Machine-learning estimates, not calculations

Q: What does ML-predicted HSE06 give for O occupying one N site directly beside a single Fe interstitial in wurtzite GaN (remark: shallow levels aren't counted)?
A: The +3/+2 level, VBM-referenced is 0.16 eV.